Surrogate-model predictions

BaBr$_{2}$(001) [Pnma]/NaScO$_{2}$(0001) [R-3m] interface | estimated r2SCAN+rVV10 | work of separation: 0.69 J/m²
Fm-3m Th(100) on Cmcm ZrSi2(001) | estimated r2SCAN+rVV10 | work of separation: 2.57 J/m²
AlTi$_{4}$N$_{3}$(0001) [P6$_{3}$/mmc]/SrCN$_{2}$(01-12) [R-3m] interface | estimated r2SCAN+rVV10 (remark: this method failed a lab check: work of separation) | work of separation: 1.27 J/m²
P4/mmm NbRu(101) on Cmcm Pd3S(001) | estimated r2SCAN+rVV10 | work of separation: 3.26 J/m²
NiSi$_{2}$(111) [Fm-3m]/ZnS(0001)B [P6$_{3}$mc] interface | estimated r2SCAN+rVV10 (remark: this method failed a lab check: work of separation) | work of separation: 1.06 J/m²
LiTaO$_{3}$(11-20) [R3c]/Si$_{3}$N$_{4}$(11-20) [P6$_{3}$/m] interface | estimated r2SCAN+rVV10 | work of separation: 2.17 J/m²
CoSn$_{2}$(101) [I4/mcm]/MoP(10-11) [P-6m2] interface | estimated r2SCAN+rVV10 | work of separation: 2.71 J/m²
ScNi$_{2}$(110) [Fd-3m]/In(110) [I4/mmm] interface | estimated r2SCAN+rVV10 | work of separation: 2.82 J/m²
LaPb$_{3}$(100) [Pm-3m]/V$_{3}$Ge(100) [Pm-3n] interface | estimated r2SCAN+rVV10 | work of separation: 2.6 J/m²
TaSi$_{2}$(0001) [P6$_{4}$22]/ScPt(111) [Pm-3m] interface | estimated r2SCAN+rVV10 | work of separation: 3.6 J/m²
LaMg$_{2}$(110) [Fd-3m]/FeSe$_{2}$(101) [Pnnm] interface | estimated r2SCAN+rVV10 (remark: this method failed a lab check: work of separation) | work of separation: 2.13 J/m²
YbHg(110) [Pm-3m]/BaI$_{2}$(100) [Pnma] interface | estimated r2SCAN+rVV10 (remark: this method failed a lab check: work of separation) | work of separation: 0.68 J/m²
R-3m Y2C(0001) on I-42d CuBSe2(110) | estimated r2SCAN+rVV10 (remark: this method failed a lab check: work of separation) | work of separation: 1.9 J/m²
P212121 KAs(001) on P42/mnm MgTa2O6(100) | estimated r2SCAN+rVV10 | work of separation: 0.6 J/m²
P3121 BiPO4(10-10) on P63/mmc MoTe2(0001) | estimated r2SCAN+rVV10 | work of separation: 0.18 J/m²
Pm-3m LaPb3(110) on I23 Bi12GeO20(110) | estimated r2SCAN+rVV10 (remark: this method failed a lab check: work of separation) | work of separation: 1.57 J/m²
Fm-3m Pt(111) on P4/nmm LaCuOS(001) | estimated r2SCAN+rVV10 (remark: this method failed a lab check: work of separation) | work of separation: 1.95 J/m²
ZrS(001) [P4/nmm]/ZrIr$_{3}$(100) [Pm-3m] interface | estimated r2SCAN+rVV10 | work of separation: 2.56 J/m²
NbB(111) covered by AgMg(110) | estimated r2SCAN+rVV10 (remark: this method has passed no lab check, and failed one on pairs that react) | work of separation: 2.62 J/m²
SrO(001) covered by Sc(0001) | estimated r2SCAN+rVV10 (remark: this method failed a lab check: a work of adhesion's change between two substrates) | work of separation: 1.23 J/m²
Ba$_{2}$ZnO$_{3}$(001) [C2/c]/PdSe$_{2}$(001) [Pbca] interface | estimated r2SCAN+rVV10 | work of separation: 0.69 J/m²
graphite-structured C(0001) covered by Be(0001) | estimated r2SCAN+rVV10 (remark: this method failed its lab check) | work of separation: 0.34 J/m²
VTc(100) [Pm-3m]/InBi(001) [P4/nmm] interface | estimated r2SCAN+rVV10 | work of separation: 2.74 J/m²
Pm-3n Nb3Sn(110) on Cmcm TiSi2(021) | estimated r2SCAN+rVV10 | work of separation: 4.36 J/m²